# Surrogate-model predictions for possibly hypothetical materials (not calculations)

With ML-r2SCAN+rVV10, we obtain for Mg₅SnCl₁₂ (C2/m, No. 12) a mean electron effective mass of 1.5 m_e.
Calculations on Hf₁₅TcO₃₂ (P1, No. 1) with ML-DFT-r2SCAN yield a mean electron effective mass of 23 m_e.
With ML-DFT-r2SCAN, we obtain for LiAcZr₂N₄ (Cmcm, No. 63) a mean electron effective mass of 0.4 m_e.
Calculations on SrCa2Si3O9 (P-1) with ML-DFT-r2SCAN yield a mean electron effective mass of 0.5 m_e.
With ML-r2SCAN+rVV10, we obtain for C14H21NO4 (P-1) a mean electron effective mass of 9 m_e.
With ML-DFT-r2SCAN, we obtain for Pb₄W₃MnO₁₂ (I4mm, No. 107) a mean electron effective mass of 0.9 m_e.
Calculations on C₂H₄CdIN₅ (P3̄, No. 147) with ML-r2SCAN+rVV10 yield a mean electron effective mass of 1.0 m_e.
With ML-r2SCAN+rVV10, we obtain for RbK₃Ag₂As₂ (Pm, No. 6) a mean electron effective mass of 0.4 m_e.
With ML-DFT-r2SCAN, we obtain for SrTm₂S₄ (Pnma, No. 62) a mean electron effective mass of 0.5 m_e.
With ML-DFT-r2SCAN, we obtain for Ca₃Ac₄Al₆O₁₈ (Cmm2, No. 35) a mean electron effective mass of 0.5 m_e.
Calculations on Hf3Al2Ge4Se13 (Pbam) with ML-DFT-r2SCAN yield a mean electron effective mass of 0.7 m_e.
With ML-DFT-r2SCAN, we obtain for Ti₂ON₂ (P1, No. 1) a mean electron effective mass of 0.9 m_e.